The numbers that follow are not calculations or measurements: all are machine-learned estimates of what the specified method would give. Some random noise has been added.

The surrogate DFT-r2SCAN result for the bulk-to-interface segregation energy of one Nb atom in an interstitial position at the interface that Si(001) forms with a-HfSiO₄ (remark: an idealized interface; a learned potential made the glass) is about 0.56 eV.
Here the pairing energy (neutral defects, positive means attraction) for Ba on Sn's site next to Nb on Sn's site in rutile SnO2 (P42/mnm) is given by surrogate DFT-HSE06 as about 3.1 eV.
We consider the W(110)/Nb₂O₅(110) junction incorporating S at an areal density of 4.8 nm^-2 (remark: this method failed a lab check: a work of adhesion's change between two substrates), for which the surrogate r2SCAN+rVV10 work of separation (relaxed separated slabs minus the joined interface, per unit area, with the impurity on its preferred side) is 0.8 J/m².
Entry for a single Ni interstitial placed at the Hf₅Si₃ (Mn5Si3 type)-on-Ge(001) interface (remark: an idealized interface): surrogate DFT-r2SCAN best-site segregation energy = -1.7 eV.
Question: For an overlayer of TiN(001) on TiB(210) with C impurities at 6.4e14 cm⁻² at the buried interface (remark: this method has passed no lab check, and failed one on pairs that react), what is the relaxed separation work (lower of the values for leaving the impurity on the film or on the substrate) in surrogate r2SCAN+rVV10? Answer: about 1.7 J/m².
Note on W at an interstitial site at the Ge(001) face beneath a layer of PdSi (remark: an idealized interface): interface segregation energy (lowest-energy interface site minus semiconductor bulk site) with surrogate DFT-r2SCAN is -2.5 eV.
With the surrogate DFT-HSE06 functional, the binding energy (positive if they attract) (between neutral defects) for a vacancy of Ge next to interstitial Hf in zinc-blende SiGe (F-43m, an ordered alloy) works out to 2.89 eV.
At the surrogate DFT-HSE06 level, the attachment energy (one extra neutral interstitial joining a neutral cluster, positive if bound) for Si containing the S_i defect attached to a monovacancy with four Ge substituted in its first shell is 4.21 eV.
Next is Sn on Ge's site next to interstitial Cu in diamond-cubic Ge (Fd-3m), where surrogate DFT-HSE06 puts the association energy (neutral pair from neutral constituents, isolated defects minus complex) at about -0.04 eV.
This section concerns the tungsten interstitial neighboring a palladium-on-titanium substitution in rutile titania (P4_2/mnm), whose pairing energy (neutral pair from neutral constituents, energy released on pairing) in surrogate DFT-HSE06 is about 4.5 eV.
The short answer is that the surrogate DFT-r2SCAN solute segregation energy (energy with the dopant at its preferred interface site less that with it in the semiconductor) for the NbGe₂/Si(001) interface with the O_i defect (remark: an idealized interface) is -0.7 eV.
Q: What is the surrogate DFT-HSE06 pairing energy for neutral pair from neutral constituents (energy released on pairing) for the Ta–Te complex (Ta_Ge–Te_Ge) in α-Ge? A: 1.34 eV.
Based on surrogate DFT-HSE06, the binding energy of the complex (positive = bound) for neutral pair from neutral constituents for the (Te_P–Pd_i) defect complex in ZB InP is estimated at 0.1 eV.
Our surrogate DFT-r2SCAN estimate of the segregation energy (energy change on moving the dopant from inside the semiconductor to its most stable interface site) for the Co interstitial at the interface of Si(001) with an overlayer of ScP (relaxed from COD 2310238) (remark: an idealized interface) is -2.05 eV.
When a single Ti interstitial held at the Te3V cluster in diamond cubic Si (remark: all defects neutral) is treated with surrogate DFT-HSE06, the interstitial-to-cluster binding energy is about 0.9 eV.
This section concerns a single Pt interstitial attached to a dopant-vacancy complex of composition MgV in α-germanium (remark: all defects neutral), whose stepwise interstitial binding energy in surrogate DFT-HSE06 is about 2.9 eV.
This section concerns Br on S's site next to H on S's site in zinc-blende ZnS (F-43m), whose binding energy (positive if they attract) (between neutral defects) in surrogate DFT-HSE06 is 1.9 eV.
